Output of a DFT surrogate for real and hypothetical materials (not first-principles results):

ML-DFT (r2SCAN) gives Sr2Pd4ZnIn3 (space group I-43d) an interband ε2 at 0.75 eV of 46.6. ML-DFT (r2SCAN) gives HfCo5 (space group Cmmm) a transport spin polarization Pt of 36 %.